Learned estimates of DFT results for known or invented materials (not simulated directly):

When the (14-50) surface of RbBrF6 (space group R-3) is calculated with ML-r²SCAN+rVV10, the ionization energy is 8.21 eV.
When Na2BaMgP2O8(0001) (space group P-3, no. 147) is calculated with ML-r2SCAN, the ionization energy is 5.64 eV.
We ran ML-r2SCAN on Ra3SiO5(10-10) (space group P63mc, no. 186) and found that its ionization energy is 2.95 eV.
We ran ML-r²SCAN+rVV10 on the (011) surface of FrK2BiC2 (space group P212121) and found that its ionization energy is 2.23 eV.